# Estimates from a network trained on simulations for materials that may not exist (not first-principles results)

Crystal & Method & Unrelaxed separation energy per unit area [J m-2] \\
\hline
monolayer antimonene on Co(10-10) & ML-r2SCAN+rVV10 & 2.3 \\
monolayer PtSe2 on TiN(110) & ML-r2SCAN+rVV10 & 1.7 \\
Fe (110)/1L-PdS2 junction & ML-r2SCAN+rVV10 & 3.3 \\
monolayer BiOI on Ag(100) & ML-r2SCAN+rVV10 & 0.5 \\
ZrN (100)/1L-PtSe2 junction & ML-r2SCAN+rVV10 & 1.6 \\
Sn (100)/1L-MoTe2 junction & ML-r2SCAN+rVV10 & 0.4 \\
WSi2 (110)/1L-α-In2Se3 (octahedral In down) junction & ML-r2SCAN+rVV10 & 1.4 \\
Rh (110)/1L-HfS2 junction & ML-r2SCAN+rVV10 & 2.1 \\
Pd (110)/1L-PdSe2 junction & ML-r2SCAN+rVV10 & 1.9 \\
In (101)/1L-WS2 junction & ML-r2SCAN+rVV10 & 0.4 \\
monolayer α-In2Se3 (tetrahedral In down) on In(001) & ML-r2SCAN+rVV10 & 0.3 \\
Cd (10-10)/1L-Bi2Se3 junction & ML-r2SCAN+rVV10 & 0.5 \\
Ca2N/1L-BiOI junction & ML-r2SCAN+rVV10 & 1.4 \\
Re (10-10)/1L-WSi2N4 junction & ML-r2SCAN+rVV10 & 0.5 \\
Tl (0001)/1L-arsenene junction & ML-r2SCAN+rVV10 & 0.5 \\
Zn (10-10)/1L-PdS2 junction & ML-r2SCAN+rVV10 & 0.4 \\